Hf7NpAl3C5 (hafnium neptunium aluminum carbide) (space group Immm, orthorhombic)
functional: ML-r²SCAN
enthalpy of formation: -0.75 eV per atom

MgZn4Sc (space group F-43m)
functional: ML-r²SCAN
enthalpy of formation: -0.24 eV per atom

Li4GeO4 (space group Cmcm)
functional: ML-r²SCAN
modulus of elasticity in shear: 54 GPa

BaCr2Te4 (barium chromium telluride) (space group C2/m, monoclinic), (110) face
functional: ML-r2SCAN+rVV10
specific surface energy: 0.54 J/m²

bilayer KC2H3O3
functional: ML-r2SCAN+rVV10
remark: this method failed a lab check
W_sep: 0.223 J/m²

film of molybdenum (110) on fluorite-structured nickel disilicide (111)
functional: ML-r2SCAN+rVV10
remark: this method failed a lab check
ideal work of separation: 3.90 J/m²

Ta3Rh/a-HfO2 interface
functional: ML-r²SCAN
remark: a learned potential made the glass; this method failed a lab check
effective work function: 3.79 eV

a-Ge8S47Se15Si30
functional: ML-r2SCAN+D3
remark: a learned potential made the glass
energy of formation (E_form): -0.47 eV per atom